Properties predicted by machine learning for possibly hypothetical materials (not calculations):

formula & symmetry & method & sound velocity v$_{T}$ (shear mode) [km s⁻¹] \\
\hline
YCaZn$_{10}$ & Pmmm, orthorhombic & ML-r²SCAN & 2.78 \\